| crystal | symmetry | case | theory | remark | result |
|---|---|---|---|---|---|
| CaGaO(LuO3) | No. 37 | vacancy on the Lu sublattice | ML-r2SCAN with HSE06 band edges | further charges may be stable | ε(+/0) − Ev 1.09 eV |
| Ba4Ge2S3O3 | No. 198 | - | ML-DFT-r2SCAN | - | hole mass 5.1 m_e |
| Y2MgGeS6 | No. 2 | - | ML-DFT-r2SCAN | without LO-TO splitting | highest optical phonon frequency at Γ 411 cm^-1 |
| interface of Ga0.125Al0.875Sb with GaSb, pseudomorphic on GaSb(001) | - | - | ML-HSE06 + spin-orbit coupling | this method failed a lab check | VBO (Al0.875Ga0.125Sb relative to GaSb) -0.39 eV |
| fergusonite GdNbO4(010)/HfO2(001) (Pbca) interface, lattice match 2 | - | - | ML-r2SCAN+rVV10 with HSE06 band edges | 4f levels left out | VBO (GdNbO4 relative to HfO2) -0.15 eV |
| (201) YGa3As4 surface | No. 8 | - | ML-DFT-r2SCAN | - | E_vac − E_VBM 4.73 eV |
| La6Cr3GaGe3 | No. 121 | - | ML-DFT-r2SCAN | - | heat of formation -0.51 eV/atom |
| Al2GeO4F2 | Pnma | N on O's site, in the growth that favours it most | ML-r2SCAN with HSE06 band edges | further charges may be stable | defect formation energy E^f for a mid-gap Fermi level 2.90 eV |
| (0001) CsBeSb surface | No. 194 | - | ML-DFT-r2SCAN | - | E_vac − E_VBM 1.24 eV |
| P6/mmm ThNi2(0001) on P42/mnm SnO2(100), fit 2 | - | - | ML-r2SCAN+rVV10 with HSE06 band edges | this method failed a lab check | Schottky barrier Φn -0.68 eV |
| Ni6GeSn2 | Immm | - | ML-DFT-r2SCAN | - | Drude plasma frequency 3.74 eV |
| interface of LaScO3 with NaSbO3, pseudomorphic on PbTiO3(001) | - | - | an ML model of a dielectric-dependent hybrid + spin-orbit coupling | this method failed a lab check | CBO (NaSbO3 relative to LaScO3) -3.85 eV |
| (10-11) Cs12Sr3Mg3Fe4O16 surface | No. 160 | from the bulk band edges | ML-DFT-HSE06 | - | E_vac − E_VBM 2.46 eV |
| I-42d CuAlS2(101) on P-3m1 CaMg2Bi2(0001), fit 2 | - | - | ML-r2SCAN+rVV10 with HSE06 band edges | - | VBO (CuAlS2 relative to CaMg2Bi2) -1.92 eV |
| (001) Ti4Cu3Ga surface | No. 47 | - | ML-BEEF-vdW, on RPBE's structures | - | adsorption energy ΔE_H calculated with the BEEF-vdW functional -0.56 eV |
| Na3UPu2S6 | C2/m | - | ML-r2SCAN+rVV10 | - | conduction-band effective mass 7.9 m_e |
| Sc2SnO5 | Cmcm | Sn on Sc's site | ML-DFT-HSE06 | further charges may be stable | ε(+/0) − Ev 4.69 eV |
| bilayer black selenium | - | - | ML-r2SCAN+rVV10 | this method failed a lab check | work of adhesion (Wad) 0.298 J/m^2 |
| Al35.6Sc4.4O60 glass | - | - | ML-r2SCAN+rVV10 | a learned potential made the glass | mass density ρm 3.24 g/cc |
| AgMg2BiS4 | No. 121 | - | ML-r2SCAN and r2SCAN+rVV10 | - | static k value 11.0 |
| Ba3Ce9Cu2SiTe10 | No. 99 | - | ML-DFT-r2SCAN | - | ρ(300 K) 86 μΩ cm |
| GeTeSeS glass (atomic ratio Ge:Te:Se:S = 53:13:6:28) | - | - | ML-r2SCAN+rVV10 | a learned potential made the glass | energy of formation -0.06 eV/atom |
| YAgMo2O8 | I-4m2 | - | ML-DFT-r2SCAN | - | static k value 10.9 |
| (201) HgPSe2S surface | No. 2 | from the bulk band edges | ML-DFT-HSE06 | - | E_vac − E_VBM 6.28 eV |